| Compound | Space group | Case | Functional | Remark | Result |
|---|---|---|---|---|---|
| amorphous Sb17Sr11Se43Te29 | - | - | ML-r2SCAN+rVV10 | a learned potential made the glass | Young's modulus 21.5 GPa |
| Tl2HfSi3O9 | P63/m, #176 | - | ML-r²SCAN | - | bulk modulus 73 GPa |
| CsCu7 | C2/m, #12 | - | ML-r²SCAN | - | phonon-limited resistivity at 300 K 11.2 μΩ cm |
| 2L-CaSe | - | - | ML-r2SCAN+rVV10 | this method failed a lab check | work of separation 0.304 J/m² |
| Al0.8Zr0.2O1.6/Ga2AsSb insulator-semiconductor interface | - | - | ML-r2SCAN with hybrid band edges | a learned potential made the glass; this method failed a lab check | electron barrier 2.68 eV |
| ScGe2 | Pnma, #62 | - | ML-PBEsol + spin-orbit coupling | - | phonon-limited resistivity at 300 K 32.5 μΩ cm |
| CoSbO3 | C2/m, #12 | - | ML-r²SCAN | - | hole mass 4.3 m_e |
| MoO3 | P63cm, #185 | - | ML-HSE | - | electronic permittivity 4.79 |
| Ba2Zn2Sn8Ge7Rh3 | Pmm2 | (010) surface | ML-r²SCAN | - | work function 3.89 eV |
| PbSn0.25Hf0.75O3/Pb0.5Ba0.5SnO3, coherently strained to (001)-oriented KTa0.5Nb0.5O3 | - | - | an ML model of a dielectric-dependent hybrid + spin-orbit coupling | this method failed a lab check | hole barrier from the first layer into the second 0.59 eV |
| Ca2Nb2O7 (110) [Fd-3m] grown on La2Zr2O7 (110) [Fd-3m] | - | - | ML-r2SCAN+rVV10 with HSE06 band edges | - | valence offset (film less substrate) 1.15 eV |
| AlAs/Ga0.1875In0.8125P, coherently strained to (001)-oriented In0.5625Al0.4375P | - | - | ML-HSE06 + spin-orbit coupling | this method failed a lab check | hole barrier from the first layer into the second -0.14 eV |